Machine-learning estimates, not calculations

- film of Hf2Si(101) on WC(11-20): ML-estimated r2SCAN+rVV10 work of separation per unit area 5 J m⁻²
- film of Ta5Si3(110) on CaSb2O6(10-11): ML-estimated r2SCAN+rVV10 (remark: this method failed a lab check: work of separation) work of separation per unit area 3.5 J m⁻²